Compound; Space group; System; Functional; Remark; Result
Sr13S2; P-1; (010) surface; an ML model of the study of adsorption in HSE06 (starting from r2SCAN's structures); -; adsorption energy of H by HSE06 -0.79 eV
(20-1) Ni2IrRhS8 surface; P2_1/c, no. 14; -; ML-RPBE; -; adsorption energy of CO by RPBE -0.96 eV
GaN/Zr0.7Nb0.3O1.31N0.56 interface; -; -; ML-r2SCAN with hybrid band edges; "a learned potential made the glass; this method failed a lab check"; electron barrier 0.28 eV
Ba0.5Pb0.5TiO3–PbZr0.25Sn0.75O3 heterointerface on KTaO3(001); -; -; an ML model of a dielectric-dependent hybrid with spin–orbit coupling; this method failed a lab check; electron barrier from the first layer into the second 0.50 eV
Y13C67; P-1; neutral C vacancy, C-rich; ML-r²SCAN; -; formation energy 0.83 eV
Cs3Na2I2Cl3; Cmmm; -; ML-HSE06; -; estimated band gap 5.08 eV
glassy Ge0.52Si0.29Ga0.19Ox; -; -; ML-r2SCAN+rVV10; a learned potential made the glass; density 3.39 g/cm³
glassy Hf0.72Zr0.17Al0.11Ox; -; -; ML-r2SCAN+rVV10; a learned potential made the glass; formation energy -3.67 eV/atom
SbOCl; Pmmn, no. 59; -; ML-r2SCAN+U+rVV10; without LO-TO splitting; highest zone-center phonon frequency 590 cm⁻¹
glassy La0.9Si0.07Al0.03Ox; -; -; ML-r²SCAN; a learned potential made the glass; static dielectric constant 25.1
SiGe (Ge content 31.25%)–AlAs heterointerface on Si0.75Ge0.25(001); -; -; ML-HSE06 with spin–orbit coupling; this method failed a lab check; electron barrier from the first layer into the second 0.08 eV
film of TiSi2 on GaN(10-10); -; -; ML-r²SCAN; -; interface energy 1.19 J/m²
(101) Ni34Be12N11 surface; P4/mmm, no. 123; -; ML-r²SCAN; -; adsorption energy of H2O by r2SCAN -0.82 eV
(2-10) GaGeTaS5 surface; P-1, no. 2; from the bulk band edges; ML-r²SCAN; -; ionization potential 5.94 eV
glassy Lu0.52Ge0.41Ta0.07Ox; -; -; ML-r²SCAN; a learned potential made the glass; static dielectric constant 12.6
SrRhMg; P-6m2, no. 187; -; ML-r²SCAN; -; plasma frequency 4.07 eV
(100) Rb2PdH4 surface; P4_2/mnm, no. 136; from the bulk band edges; ML-r²SCAN; -; ionization potential 4.75 eV
Ta2Ti2Ge3W4C3; R-3m, no. 166; W_Ta–Ta_W double antisite, charge: 0; ML-r²SCAN; -; energy to exchange two nearby atoms -0.08 eV
(110) Hf2Sc3Ta6NbB8O16 surface; P1, no. 1; -; ML-r²SCAN; -; work function 3.72 eV
V(110) bonded to LiTaO3(11−20) (lithium niobate type); -; -; ML-r2SCAN+rVV10 with HSE06 band edges; -; electron barrier 0.94 eV
(001) V3CrCoB4 surface; Cm, no. 8; -; ML-r²SCAN; -; surface energy 3.49 J/m²
GeBiCr2O6; P1; at 300 K; ML-r2SCAN+U; -; isotopically pure lattice thermal conductivity 6.1 W/(m K)
TiO2; Pbca; interstitial H; an ML model of the study of a defect (r2SCAN, against HSE06's band edges, with one trapped carrier's self-interaction removed); further charges may be stable; defect's formation energy in mid-gap, under the growth that favours it -0.37 eV
Na2SrCaCl6; R3, no. 146; -; ML-r2SCAN+rVV10; -; hole mass 7.0 m_e
Li(110) bonded to B-terminated Ta2B(001) (CuAl2 type); -; -; ML-r2SCAN+rVV10; this method failed a lab check; work of separation 2.38 J/m²
Cs5OsSb6; C2/m, no. 12; -; ML-r²SCAN; -; formation energy -0.37 eV per atom
beta-W; -; single manganese impurity atom; ML-r²SCAN; -; heat of solution from its element 0.48 eV
(012) YNbN2 surface; Pnma, no. 62; -; ML-r²SCAN; -; work function 2.83 eV
HfTaN; P4/nmm, no. 129; neutral V_N, N-rich; ML-r²SCAN; -; formation energy 3.75 eV
NaSr2CeTaMo2O13; P-3m1, no. 164; -; ML-r²SCAN; -; formation energy -2.83 eV per atom
amorphous Ga31P9Te48S12; -; -; ML-r2SCAN with HSE06's shift; "a learned potential made the glass; this method failed a lab check"; estimated Tauc gap 0.88 eV
NaLiV2Ag4S8; C2/c, no. 15; v_Li, in the growth regime where the defect forms most readily; ML-r2SCAN+rVV10 with HSE06 band edges; further charges may be stable; formation energy with Fermi level in mid gap 0.26 eV